Formula & Symmetry & Functional & B$_{0}$ [GPa] \\
\hline
Sr2SnTe4 & Ama2 & ML-r2SCAN+rVV10 & 26 \\
NbSc$_{3}$N$_{4}$ & #221 & ML-PBEsol & 251 \\
In$_{5}$Ir$_{2}$Y$_{4}$ & #139 & ML-r²SCAN & 79 \\
PtInSi2 & P21/c & ML-r²SCAN & 114 \\
Pb$_{2}$O$_{3}$ & #167 & ML-r²SCAN & 96 \\
NiCo$_{7}$Mn$_{8}$TiZr$_{7}$Hf$_{8}$ & #12 & ML-r²SCAN & 116 \\
PdAgBr$_{3}$ & #2 & ML-r2SCAN+rVV10 & 21 \\
La$_{2}$O$_{3}$ & #152 & ML-r²SCAN & 110 \\